Source of all values: a machine-learned model estimating the named method's output, not calculations or measurements. Some random noise has been added.

As for the Lu/Si(110) heterointerface hosting Be occupying one Si site (remark: an idealized interface), the segregation energy (energy change on moving the dopant from inside the semiconductor to its most stable interface site) with surrogate r2SCAN comes out at about -1.6 eV.
The dopant segregation energy (best interface site relative to the semiconductor interior, negative if the interface is preferred) that surrogate r2SCAN assigns to a substitutional N atom at the plane of contact between Mg and Si(001) (remark: an idealized interface) is about -2.96 eV.
The surrogate r2SCAN value of the energy of segregation (dopant at the optimal interface site minus dopant in the semiconductor) for TaB2 (AlB2 type) on Si(111) with one Sc atom in an interstitial position at the interface (remark: an idealized interface) is -2.29 eV.
Surrogate r2SCAN energy of segregation (dopant at the optimal interface site minus dopant in the semiconductor) for substitutional Si at an interface site in the Ni3Ge/Ge(111) stack (remark: an idealized interface): about -0.2 eV.
With the surrogate r2SCAN functional, the best-site segregation energy (interface minus semiconductor interior) for the Cr (bcc)/Ge(111) interface with one B atom in an interstitial position (remark: an idealized interface) works out to about -3.3 eV.
Based on surrogate r2SCAN, the bulk-to-interface segregation energy for a single Pt interstitial at the Si(111) face beneath a layer of HfRh3 (remark: an idealized interface) is estimated at -3.0 eV.
According to surrogate r2SCAN, the segregation energy (dopant energy at the best interface site minus that inside the semiconductor) for the C_Si substitutional defect at the interface between La5Si3 and Si(001) (remark: an idealized interface) equals -1.2 eV.
Modelling the ZrMo2 (relaxed from COD 1522745)/Si(001) interface with Zn on a host lattice site (remark: an idealized interface) with surrogate r2SCAN, one finds that the segregation energy (dopant energy at the best interface site minus that inside the semiconductor) is about -2.6 eV.
Next is In on a host lattice site at the Ge(001) face beneath a layer of Hf2Si (CuAl2 type) (remark: an idealized interface), where surrogate r2SCAN puts the interfacial segregation energy at -1.1 eV.
Surrogate r2SCAN interfacial segregation energy (energy at the preferred interface site, taking the semiconductor interior as zero) for a single Nb interstitial at the interface of Co on SiGe(110) (remark: an idealized interface): -1.8 eV.
For the segregation energy (best interface site versus semiconductor bulk, negative values favour pile-up) of C on a host lattice site located at the SiGe(001)/RhSi (FeSi type) boundary (remark: an idealized interface), surrogate r2SCAN yields about -0.7 eV.
For a system consisting of Mg on a host lattice site at the junction of Ni3Ge (Cu3Au type) and Si(111) (remark: an idealized interface), the surrogate r2SCAN bulk-to-interface transfer energy (dopant energy at the best interface site minus that in the semiconductor) is -2.94 eV.
Evaluating the dopant segregation energy (best interface site relative to the semiconductor interior, negative if the interface is preferred) for one Ge atom in place of a host Si atom in the interfacial region of CaSi/Si(110) (remark: an idealized interface) with surrogate r2SCAN gives 0.1 eV.
In the case of Zn at a site normally held by Si at the plane of contact between Sb and Si(111) (remark: an idealized interface), the best-site segregation energy (interface minus semiconductor interior) from surrogate r2SCAN is about -1.0 eV.
In this work, the interface segregation energy (lowest-energy interface site minus semiconductor bulk site) for a single Ag interstitial at the SiGe(001) face beneath a layer of Mg (hcp) (remark: an idealized interface) at the surrogate r2SCAN level is -2.7 eV.
System: Bi substituting for Si at an interface site in the amorphous SiO1.22N0.52/SiGe(001) stack (remark: an idealized interface; a learned potential made the glass); functional: surrogate r2SCAN; best-site segregation energy: -1.4 eV.
The entry for Sb occupying one Si site sitting between the Mg film and the SiGe(110) surface (remark: an idealized interface) records the surrogate r2SCAN segregation energy (best interface site versus semiconductor bulk, negative values favour pile-up) as -1.21 eV.
